According to ML-r2SCAN, Mg₃Ni₂SiGa₃ (P6̄2m) has an ε_2 at 3 eV excluding the intraband (Drude) term of 20.0.
According to ML-r2SCAN, Ti₂MnNiGa₂Al₂ (P4̄m2) has an ε_2 at 3 eV excluding the intraband (Drude) term of 16.7.
At the ML-r2SCAN level, LaTiAs (P4/nmm) shows an ε_2 at 3 eV excluding the intraband (Drude) term of 10.4.
At the ML-r2SCAN level, Ca₂₁Zn₂₄Ga₈Sb₃ (P4₂/mmc) shows an ε_2 at 3 eV excluding the intraband (Drude) term of 10.8.
At the ML-r2SCAN level, ScZn₆Ga₂ (P4/mmm) shows an ε_2 at 3 eV excluding the intraband (Drude) term of 21.5.
At the ML-r2SCAN level, Ba10Mg7In10Pt4 (P3m1) shows an ε_2 at 3 eV excluding the intraband (Drude) term of 9.8.
According to ML-r2SCAN, Sr₅CaZn₆B₃Ir (Immm) has an ε_2 at 3 eV excluding the intraband (Drude) term of 6.20.
According to ML-r2SCAN, ThGa₅Si₃Rh₇ (I4mm) has an ε_2 at 3 eV excluding the intraband (Drude) term of 14.3.